Na3ScU2O9 (P-3m1) by ML-r2SCAN shifted to the HSE06 gap => refractive index at 589 nm 2.1